Machine-learning estimates (not calculations):

* YPO₄ (#119), yttrium interstitial migration, ion charge: 4, path: the easiest: ML-r²SCAN on a learned potential's paths diffusion barrier 1.89 eV
* VPO₂F₆ (#2): ML-r²SCAN+rVV10 electron band mass 24.8 m_0
* Ba₃WO₆ (#12): ML-r²SCAN hole effective mass 2.97 m_0
* C₆H₈N₂O₃ (#2), neutral hydrogen vacancy defect (VH), H-rich: ML-r²SCAN+rVV10 energy of formation 1.98 eV
* La₂AsSe (#166), (101̄7)-oriented surface: ML-r²SCAN surface energy σ 0.89 J/m²
* NaTi₈TeC₂S₂ (#10): ML-r²SCAN ωp 2.24 eV
* TlY₂Br₂ (#38): ML-r²SCAN incompressibility 29.9 GPa
* Y₂O₃ (#167), carbon on the oxygen site (CO): ML-HSE (remark: further charges may be stable) (0/+1) donor level above the valence band 3.05 eV